Machine-learning estimates, not calculations

ML-predicted HSE06 run on bulk hexagonal BN, one K atom in an interstitial position directly beside Zr at a site normally held by B (remark: shallow levels aren't counted) finished: position of the +2/+1 level above the VBM = 2.49 eV
ML-HSE06 run on α-Al2O3, Fe_Al-Si_Al complex (remark: shallow levels aren't counted) finished: (+2/+1) level measured from the valence band maximum = 0.69 eV
estimated HSE06 run on monoclinic ZrO2, single Al atom replacing Zr next to a single As atom replacing Zr (remark: shallow levels aren't counted) finished: 0/-2 ionization level above the VBM = 3.34 eV
ML-HSE06 run on wurtzite GaN in P63mc, vanadium at an interstitial site neighboring an As-on-N substitution (remark: shallow levels aren't counted) finished: donor level (0/1+) above E_v = 2.93 eV
surrogate HSE06 run on α-quartz SiO2, nearest-neighbor pair of an O vacancy and Li on the Si site (remark: shallow levels aren't counted) finished: E(+1/-1) − E_VBM = 2.63 eV
ML-estimated HSE06 run on diamond cubic Si, Ge_Si-O_Si complex (remark: shallow levels aren't counted) finished: position of the +2/+1 level above the VBM = 0.15 eV
estimated HSE06 run on monoclinic Ga₂O₃, complex formed by the vanadium interstitial and a Cl atom occupying an O lattice site (remark: shallow levels aren't counted) finished: triple donor level (3+/2+) above Ev = 2.77 eV
ML-estimated HSE06 run on fluorite CaF2, one Co atom in an interstitial position adjacent to the O_F substitutional defect (remark: shallow levels aren't counted) finished: transition level above valence band (+2/+1) = 3.1 eV
ML-HSE06 run on bulk 2H-WS2, substitutional tellurium on the sulfur sublattice next to a hydrogen atom at an interstitial site (remark: shallow levels aren't counted) finished: thermodynamic +1/-1 level above the valence band = 1.1 eV
ML-HSE06 run on bixbyite In2O3, complex of selenium replacing an oxygen atom and titanium in place of one indium atom (remark: shallow levels aren't counted) finished: +7/+5 ionization level above the VBM = 0.36 eV
ML-estimated HSE06 run on zinc-blende GaP, Cl_P-Si_Ga pair (remark: shallow levels aren't counted) finished: +1/-1 ionization level above the VBM = 2.11 eV
estimated HSE06 run on 4H-SiC, nearest-neighbour pair of an empty C lattice site and the Ni_Si substitutional defect (remark: shallow levels aren't counted) finished: location of ε(0/-1) above the valence band edge = 2.19 eV
ML-HSE06 run on hafnon, HfSiO4, nearest-neighbor pair of Na substituting for Hf and Lu at a Hf site (remark: shallow levels aren't counted) finished: position of the -1/-2 level above the VBM = 1.13 eV
estimated HSE06 run on B4 ZnO, single C atom replacing O paired with interstitial Fe at nearest-neighbour distance (remark: shallow levels aren't counted) finished: ε(+1/0) referenced to the valence band edge = 2.01 eV
ML-predicted HSE06 run on monoclinic HfO2, Mg_Hf-Si_O pair (remark: shallow levels aren't counted) finished: ε(+4/+2) above the valence band maximum = 2.31 eV
ML-HSE06 run on zinc-blende CdTe, interstitial C next to interstitial N (remark: shallow levels aren't counted) finished: +1/-1 charge-state transition energy above the VBM = 1.06 eV